Task: estimate the ML-r2SCAN+rVV10 result for double-layer HfTe2 (remark: this method failed a lab check).
Answer: W_sep 0.310 J/m²

Task: estimate the ML-r2SCAN+rVV10 result for bilayer CaTe3 (remark: this method failed a lab check).
Answer: W_sep 0.355 J/m²

Q: What does ML-r2SCAN+rVV10 give for double-layer VRhTe4 (remark: this method failed a lab check)?
A: The W_sep is 0.417 J/m².

Q: What does ML-r2SCAN+rVV10 give for bilayer CdBr(OH) (remark: this method failed a lab check)?
A: The W_sep is 0.279 J/m².

Task: estimate the ML-r2SCAN+rVV10 result for double-layer YS2O5(OH) (remark: this method failed a lab check).
Answer: W_sep 0.338 J/m²

Task: estimate the ML-r2SCAN+rVV10 result for double-layer CoPtS4 (remark: this method failed a lab check).
Answer: W_sep 0.683 J/m²

Q: What does ML-r2SCAN+rVV10 give for bilayer TcS2Br2 (remark: this method failed a lab check)?
A: The W_sep is 0.233 J/m².

Task: estimate the ML-r2SCAN+rVV10 result for double-layer Co5P2Se4 (remark: this method failed a lab check).
Answer: W_sep 0.462 J/m²

Q: What does ML-r2SCAN+rVV10 give for double-layer YOBr (remark: this method failed a lab check)?
A: The W_sep is 0.242 J/m².

Q: What does ML-r2SCAN+rVV10 give for double-layer MoCu2Se4 (remark: this method failed a lab check)?
A: The W_sep is 0.316 J/m².

Q: What does ML-r2SCAN+rVV10 give for double-layer PbBi2Te4 (remark: this method failed a lab check)?
A: The W_sep is 0.307 J/m².

Task: estimate the ML-r2SCAN+rVV10 result for double-layer ZrNI (remark: this method failed a lab check).
Answer: W_sep 0.261 J/m²

Q: What does ML-r2SCAN+rVV10 give for double-layer Au2S (remark: this method failed a lab check)?
A: The W_sep is 0.357 J/m².

Q: What does ML-r2SCAN+rVV10 give for bilayer La2I5 (remark: this method failed a lab check)?
A: The W_sep is 0.222 J/m².

Q: What does ML-r2SCAN+rVV10 give for double-layer Pb3As2Te6 (remark: this method failed a lab check)?
A: The W_sep is 0.349 J/m².

Task: estimate the ML-r2SCAN+rVV10 result for double-layer AsNi2Te2 (remark: this method failed a lab check).
Answer: W_sep 0.380 J/m²